# Estimates from a network trained on simulations for materials that may not exist

crystal	symmetry	case	theory	remark	result
Zn4(C2O4)(PO4)2·2H2O	P2_1/c, #14	-	ML-HSE06	-	estimated band gap 5.43 eV
BaS3	P-421m	P on S's site	ML-HSE06	further charges may be stable	transition level ε(+1/0) measured from the VBM 0.48 eV
ScGa3S6	P3_1, #144	-	ML-r2SCAN	-	high-frequency relative permittivity 5.62
chalcopyrite ZnSiSb2	-	V_{Si} defect	ML-r²SCAN with HSE06 band edges	further charges may be stable	transition level ε(+1/0) measured from the VBM 0.03 eV
AlAs0.9375Sb0.0625/In0.6875Al0.3125As, pseudomorphic on GaAs(110)	-	-	ML-HSE06 + spin-orbit coupling	this method failed a lab check	ΔEv (AlAs0.9375Sb0.0625 relative to In0.6875Al0.3125As) -0.51 eV
Hf3Si2/AlN(000-1) contact	-	-	ML-r²SCAN with HSE06 band edges	this method failed a lab check	φBn 2.38 eV
amorphous SiO2/HfO2 gate stack with 75% Be–25% Ta oxide dipole layer	-	-	ML-r2SCAN	a learned potential made the glass; this method failed a lab check; the HfO2 is largely crystalline	threshold voltage shift 0.103 V
Pd3InAs3	Cm, #8	-	ML-HSE06	-	estimated band gap 0.00 eV